Within ML-r2SCAN+rVV10, the (101) surface plane of BaZrSe$_3$ (barium zirconium selenide) [Pnma] is found to have an ionisation energy of 5.3 eV. a cubic CdSe(110)/KNdS$_2$(10-14) junction was studied in ML-r2SCAN+rVV10 (remark: this method failed a lab check), where its work of separation equals 0.5 J m⁻². Within ML-r2SCAN+rVV10, the (11-1) K$_2$PrSbS$_4$ surface [P2/c] (from the bulk band edges) (remark: 4f levels left out) is found to have an ionisation energy of 4.3 eV. One lutetium and one indium atom with their lattice sites swapped in In$_3$LuO$_6$ [Ia-3] (charge: 0) was studied in ML-DFT-r2SCAN, where its antisite pair formation energy (nearby sites) equals 0.3 eV. Within ML-DFT-r2SCAN, K2MgPt2O6 [C2/m] is found to have a static dielectric constant of 8. Within ML-DFT-HSE06, Sc$_3$Co$_2$Pd$_2$As$_4$ [Fd-3m] is found to have a predicted band gap of 0.0 eV. Ag7CdCr8Hf8S32 [Fmm2] was studied in ML-DFT-r2SCAN, where its ΔH$_f$ equals -1.2 eV atom⁻¹. Within ML-r2SCAN+rVV10, In(101) on PtCoO2(11−20) (delafossite structure) (remark: this method failed a lab check) is found to have a work of separation of 2.0 J m⁻². The point defect $\mathrm{V_{Th}}^{×}$ in ThCo$_2$In$_2$ [Cmc2$_1$] (Th-rich) was studied in ML-DFT-r2SCAN, where its energy of formation equals 3.7 eV. CuMgInTe$_3$ [C222$_1$] (at 300 K) was studied in ML-DFT-r2SCAN, where its κ$_{lat}$ without phonon-isotope scattering equals 6 W/mK. ordered SbBr$_{2.5}$Cl$_{0.5}$ [P1] was studied in ML-DFT-r2SCAN, where its r2SCAN electronic dielectric constant equals 4.4. the HfB$_2$/InAlAs$_2$(001) interface was studied in ML-DFT-r2SCAN, where its interface energy E$_{int}$ equals 1.9 J m⁻².